Surrogate-model predictions

Compound, Theory, Work of interfacial separation [J/m^2]
Immm K2PtS2(011) on Pm-3m CsPbBr3(100), ML-predicted r²SCAN+rVV10, 0.44